Values estimated by a neural network for materials that may not exist (not simulated directly).

With ML-r²SCAN, of the electrons alone, at long wavelengths, we obtain for Na2TiS3 in P1 a refractive index n of 2.30.
Calculations on BaCaMgSb2 in Cmc2_1 with ML-HSE06 yield a refractive index n of 3.00.
With ML-HSE06, on the structure from r²SCAN+U, of the electrons alone, at long wavelengths, we obtain for MgNiSi2O6 in C2/c a refractive index n of 1.71.
With ML-HSE06, we obtain for IrV(PO4)3 in P1 a refractive index n of 2.10.
With ML-HSE06, we obtain for SmY2Sb3O9 in Cc a refractive index n of 2.03.
With ML-HSE06, we obtain for BaCaMgP2 in Cmc2_1 a refractive index n of 2.69.
Calculations on Ba3La2Al2P6 in C2 with ML-HSE06 yield a refractive index n of 2.87.
Calculations on CaZn7S8 in P3m1 with ML-r²SCAN, of the electrons alone, at long wavelengths yield a refractive index n of 2.28.
With ML-HSE06, we obtain for Cd4Al6O13 in I-43m a refractive index n of 1.68.
With ML-r²SCAN, of the electrons alone, at long wavelengths, we obtain for gadolinium oxysulphide (Gd2O2S) in P-3m1 a refractive index n of 2.22.
Calculations on Hf3Zr3Bi8O24 in P3 with ML-r²SCAN yield a refractive index n of 2.34.
With ML-HSE06, of the electrons alone, at long wavelengths, we obtain for Zn3Te2S9 in P2_1/m a refractive index n of 2.57.